Machine-learning estimates for real and hypothetical materials (not calculations).

Q: What does ML-r2SCAN meta-GGA give for the (10-11) surface of LaRhAl2 (space group R-3m)?
A: The γ_surf is 1.3 J/m^2.